Neural-network predictions for possibly hypothetical materials (not simulated directly):

At the ML-HSE06 hybrid DFT level, magnesium at the oxygen position (Mg(O)) in hexagonal CuAlO2 (P63/mmc, #194) (remark: further charges may be stable) shows a charge-state transition level (+/0) referenced to the VBM of 1.60 eV. At the ML-r2SCAN meta-GGA level, C19H16O (Cc) shows a static dielectric constant κ of 3.76.